Ni(111)/RuB2(110) stack | ML-r²SCAN+rVV10 (remark: this method failed a lab check) | ideal work of separation: 4.37 J/m²
NiAl(110)/KTaO3(110) stack | ML-r²SCAN+rVV10 (remark: this method failed a lab check) | ideal work of separation: 0.95 J/m²
NiAl(110)/SrMoO3(110) stack | ML-r²SCAN+rVV10 (remark: this method failed a lab check) | ideal work of separation: 1.72 J/m²
CuZn(110)/Ti-terminated Ti2SnC(0001) stack | ML-r²SCAN+rVV10 (remark: this method failed a lab check) | ideal work of separation: 4.01 J/m²
Au(001)/NbN(001) stack | ML-r²SCAN+rVV10 (remark: this method failed a lab check) | ideal work of separation: 2.05 J/m²
La(001)/BaWO4(001) stack | ML-r²SCAN+rVV10 (remark: this method failed a lab check) | ideal work of separation: 1.12 J/m²
Os(0001)/Ta2O5(111) stack | ML-r²SCAN+rVV10 (remark: this method failed a lab check) | ideal work of separation: 1.42 J/m²
K(110) on PtSi(210) (MnP structure) | ML-r²SCAN+rVV10 (remark: this method failed a lab check) | ideal work of separation: 1.43 J/m²
Zr(0001)/rutile-type TiO2(110) stack | ML-r²SCAN+rVV10 (remark: this method failed a lab check) | ideal work of separation: 3.36 J/m²
Ru(0001) on WSi2(110) (molybdenum disilicide structure) | ML-r²SCAN+rVV10 (remark: this method failed a lab check) | ideal work of separation: 5.19 J/m²
Cu3Au(111)/ScPO4(100) stack | ML-r²SCAN+rVV10 (remark: this method failed a lab check) | ideal work of separation: 0.61 J/m²
Pd(111)/Ni2Si(101) stack | ML-r²SCAN+rVV10 (remark: this method failed a lab check) | ideal work of separation: 3.97 J/m²
Au(111)/ZrSi2(111) stack | ML-r²SCAN+rVV10 (remark: this method failed a lab check) | ideal work of separation: 2.21 J/m²
Ni(111)/GaPO4(01−12) stack | ML-r²SCAN+rVV10 (remark: this method failed a lab check) | ideal work of separation: 1.11 J/m²
Pt(001)/LiNbO3(11−20) stack | ML-r²SCAN+rVV10 (remark: this method failed a lab check) | ideal work of separation: 1.17 J/m²
Pt(111)/MoSi2(101) stack | ML-r²SCAN+rVV10 (remark: this method failed a lab check) | ideal work of separation: 4.50 J/m²
Tl(0001)/ZnGa2O4(001) stack | ML-r²SCAN+rVV10 (remark: this method failed a lab check) | ideal work of separation: 0.72 J/m²
K(110)/rutile-type GeO2(110) stack | ML-r²SCAN+rVV10 (remark: this method failed a lab check) | ideal work of separation: 1.45 J/m²
Nb(110)/TiO2-terminated SrTiO3(001) stack | ML-r²SCAN+rVV10 (remark: this method failed a lab check) | ideal work of separation: 2.56 J/m²
CuPd(110) on Ti-ended CaTiO3(010) (orthorhombic perovskite structure) | ML-r²SCAN+rVV10 (remark: this method failed a lab check) | ideal work of separation: 1.31 J/m²
Ce(111)/TaN-terminated ε-TaN-type TaN(11−21) stack | ML-r²SCAN+rVV10 (remark: this method failed a lab check) | ideal work of separation: 3.14 J/m²
Ca(111) on La2SiO5(−101) (X1 oxyorthosilicate structure) | ML-r²SCAN+rVV10 (remark: this method failed a lab check) | ideal work of separation: 0.99 J/m²
Pd(111)/Ta2Si(101) stack | ML-r²SCAN+rVV10 (remark: this method failed a lab check) | ideal work of separation: 4.88 J/m²
RuAl(110) on Ta2O5(100) (B-type pentoxide structure) | ML-r²SCAN+rVV10 (remark: this method failed a lab check) | ideal work of separation: 1.32 J/m²